## AlCu7 [R-3m, no. 166]
ML-r2SCAN+rVV10 results
bulk modulus: 162 GPa

## Pr2MgPdO6 [P21/c]
ML-r²SCAN results
bulk modulus: 162 GPa

## Co3B2 [P63/mmc, no. 194]
ML-r²SCAN results
bulk modulus: 263 GPa

## CoTaSnO6 [I41/amd]
ML-r2SCAN+U results
bulk modulus: 228 GPa